glassy As<sub>58</sub>Se<sub>42</sub> / ML-r²SCAN+rVV10 (remark: a learned potential made the glass) / formation energy per atom (E<sub>form</sub>): 0.02 eV atom⁻¹